Task: estimate the ML-DFT-r2SCAN result for Te in the Cu matrix (T = 550 K).
Answer: free energy of solute segregation to grain boundaries -0.95 eV